Estimates for ideal, clean interfaces

Formula  Method  Remark  Interfacial work of separation [J m⁻²]
trigonal HfS2(0001)/6H SiC(0001)A  ML-predicted r2SCAN+rVV10  -  0.9
I-43d Cu15Si4(100) on P42/ncm AuI(001)  ML-predicted r2SCAN+rVV10  this method failed a lab check: work of separation  0.6
orthorhombic HfSi2(010)/rhombohedral LiPb(10-11)  ML-predicted r2SCAN+rVV10  -  2.3
tetragonal Ba3SiO5(001)/cubic BeSe(100)  ML-predicted r2SCAN+rVV10  -  1.6